At the ML-r2SCAN+rVV10 with HSE06 band edges level, Cu(111)/CuAlO2(01−12) shows an electron Schottky barrier of 1.69 eV.